Learned estimates of DFT results for materials that may not exist (not calculations).

ML-r²SCAN, quasi-harmonic to first order run on Ti₅Zn₃Ag₂Ru₅ in P6̄ finished: r²SCAN orientation-averaged coefficient of linear thermal expansion at room temperature = 9.8 ×10⁻⁶ K⁻¹
ML-r²SCAN, quasi-harmonic to first order run on YSn₃Se₄ in Pm3̄n finished: r²SCAN orientation-averaged coefficient of linear thermal expansion at room temperature = 19.4 ×10⁻⁶ K⁻¹
ML-r²SCAN, quasi-harmonic to first order run on Mg₂Pd₉Zn in I4mm finished: r²SCAN orientation-averaged coefficient of linear thermal expansion at room temperature = 13.3 ×10⁻⁶ K⁻¹
ML-r2SCAN run on AgGe in Pnma finished: α_V/3 at room temperature = 21.2 ×10⁻⁶ K⁻¹
ML-r2SCAN run on C16H24N2NiO14S2 in P-1 finished: α_V/3 at room temperature = 16.5 ×10⁻⁶ K⁻¹
ML-r2SCAN run on Pd₅In₃ in P4/n finished: α_V/3 at room temperature = 14.7 ×10⁻⁶ K⁻¹
ML-r²SCAN, quasi-harmonic to first order run on Y₃Mn₅Zn₂PtRh₈ in P4/m finished: r²SCAN orientation-averaged coefficient of linear thermal expansion at room temperature = 10.5 ×10⁻⁶ K⁻¹
ML-r²SCAN+rVV10, quasi-harmonic to first order run on Cs₈MnGa₇O₁₆(OH)₄ in P1 finished: r²SCAN orientation-averaged coefficient of linear thermal expansion at room temperature = 18.0 ×10⁻⁶ K⁻¹
ML-r²SCAN, quasi-harmonic to first order run on SrBO₂(OH) in P2₁/c finished: r²SCAN orientation-averaged coefficient of linear thermal expansion at room temperature = 11.2 ×10⁻⁶ K⁻¹
ML-r²SCAN, quasi-harmonic to first order run on TiMo₂C₂ in P3̄m1 finished: r²SCAN orientation-averaged coefficient of linear thermal expansion at room temperature = 5.6 ×10⁻⁶ K⁻¹
ML-r²SCAN+rVV10, quasi-harmonic to first order run on KLi2LaSb2 in Cc finished: r²SCAN orientation-averaged coefficient of linear thermal expansion at room temperature = 18.7 ×10⁻⁶ K⁻¹
ML-r2SCAN run on ZrPtSi in Pnma finished: α_V/3 at room temperature = 8.0 ×10⁻⁶ K⁻¹
ML-r²SCAN, quasi-harmonic to first order run on Ru2MnZr in Fm-3m finished: r²SCAN orientation-averaged coefficient of linear thermal expansion at room temperature = 8.1 ×10⁻⁶ K⁻¹
ML-r²SCAN, quasi-harmonic to first order run on RaAc₂O₄ in Fd3̄m finished: r²SCAN orientation-averaged coefficient of linear thermal expansion at room temperature = 6.2 ×10⁻⁶ K⁻¹
ML-r²SCAN, quasi-harmonic to first order run on Ca₃Sb in P3̄m1 finished: r²SCAN orientation-averaged coefficient of linear thermal expansion at room temperature = 18.5 ×10⁻⁶ K⁻¹
ML-r²SCAN, quasi-harmonic to first order run on Y₂MoN₄ in Pnma finished: r²SCAN orientation-averaged coefficient of linear thermal expansion at room temperature = 6.0 ×10⁻⁶ K⁻¹